Machine-learning estimates, not calculations

We ran ML-predicted HSE06 on Ca migration by the vacancy mechanism in TiO2 (P42/mnm) (rutile, on Ti's site, paired with a vacancy of Ti, charge -6) and found that its activation energy for migration is 1.88 eV.
We ran ML-HSE06 on diffusing La interstitials with charge +3 in WS2 (bulk 2H) and found that its activation energy for migration is 1.51 eV.